Properties predicted by machine learning for real and hypothetical materials:

the Ga0.875In0.125N–Ga0.8125Al0.1875N heterointerface on Al0.625Ga0.375N(0001) was studied in ML-HSE06 + SOC (remark: this method failed a lab check), where its conduction band step from the first layer to the second layer equals 0.61 eV.
Within ML-r2SCAN and r2SCAN+rVV10, Ni3K2Se4 (Fmmm) is found to have a static dielectric constant of 10.3.
a-ZrLaON (34.5 at.% Zr, 3.8 at.% La, 35.8 at.% O and 25.9 at.% N) was studied in ML-r2SCAN+rVV10 (remark: a learned potential made the glass), where its formation energy relative to the pure elements equals -2.79 eV/atom.
Within ML-DFT-r2SCAN, CsTi2As2O (I4/mcm) is found to have a formation energy per atom of -1.55 eV/atom.
The (010) surface of NbGe (Pnma) was studied in ML-DFT-r2SCAN, where its workfunction equals 4.29 eV.
a-Ga–Sb–Se (8 at.% Ga, 33 at.% Sb and 59 at.% Se) was studied in an ML model of a learned potential, where its density equals 5.14 g/cm³.
ZnSiAsSb (112) (I212121) was studied in ML-RPBE, where its RPBE-calculated chlorine adsorption energy ΔE_Cl* equals -0.87 eV.
SrO2(001) [I4/mmm]/SnO(001) [P4/nmm] was studied in ML-r2SCAN+rVV10 (remark: this method failed a lab check), where its interfacial work of separation equals 0.36 J/m^2.
Vanadium vacancy diffusion in WVScO7 (P21/c) (ion charge: 2, path: the easiest) was studied in ML-HSE06 on a learned potential's paths, where its migration energy barrier equals 2.07 eV.
Within ML-DFT-r2SCAN, Pt6V2ZrHfAc2 (P2/m) is found to have a plasma frequency of 2.38 eV.
Within ML-RPBE, Ru2HfC3 (010) (Immm) is found to have a RPBE-calculated sulfur adsorption energy ΔE_S* of -1.19 eV.
a RhO2/ZnSe(001) Schottky junction was studied in ML-DFT-r2SCAN, where its interface energy equals -0.43 J/m^2.